Estimates from a network trained on simulations (not calculations).

With ML-DFT (r2SCAN), we obtain for RbLi₂VO₄ (I4̄2m) a hole mass of 3.9 m_e.
Calculations on BaCuSbSe₃ (P2₁/m) (at a temperature of 300 K) with ML-r2SCAN+rVV10 yield an isotopically pure lattice thermal conductivity of 0.93 W/(m K).
With ML-r2SCAN+rVV10 with HSE06 band edges, we obtain for a CoAsS(010)/CuGaS₂(110) heterostructure a valence offset (film less substrate) of -0.25 eV.
Calculations on the InGaAs₂(110)–VNi₂ interface with ML-DFT (r2SCAN) yield an interface energy of 0.91 J/m².
Calculations on Rb₃YAc₂S₆ (C2/m) with ML-r2SCAN+rVV10 yield a formation energy of -2.18 eV/atom.
Calculations on KSnSbTe3 (P2/m) with ML-r2SCAN+rVV10 yield a mean electron effective mass of 0.206 m_e.
With ML-HSE06+D3, we obtain for CsErCaTe₃ (Cmcm) (remark: 4f levels left out) an estimated band gap of 2.09 eV.
Calculations on the Cr(110)–HfSiO₄(101) (zircon type) interface with ML-r2SCAN+rVV10 with HSE06 band edges yield an electron barrier of 2.99 eV.
Calculations on amorphous As46Ge10Se38Te6 with an ML model of a learned potential yield a density of 4.39 g/cm³.
Calculations on the (010) surface plane of Rb₃PO₄ (rubidium phosphate) (Pmn2₁) with ML-DFT (r2SCAN) yield an ionization energy of 3.41 eV.
With ML-r2SCAN and r2SCAN+rVV10, we obtain for Li₄Mg₂GeSe₂ (I4̄m2) a static dielectric constant of 13.6.
Calculations on the InGaP₂(001)–Nb₂AlC interface with ML-DFT (r2SCAN) yield an interface energy of 0.12 J/m².
With ML-r2SCAN+rVV10, we obtain for double-layer TiTeSe₄ (remark: this method failed a lab check) a work of separation of 0.293 J/m².
Calculations on Li₃DyS₃ (R3̄) with ML-hybrid DFT (HSE06) (remark: 4f levels left out) yield an estimated band gap of 3.91 eV.
With ML-DFT (r2SCAN), we obtain for amorphous Fe25Ir44Ni15Ta16 (remark: a learned potential made the glass) a formation energy of -0.13 eV/atom.
Calculations on the (100) surface of Sc3InSe6 (C2/m) with ML-r2SCAN+rVV10 yield a surface energy of 0.46 J/m2.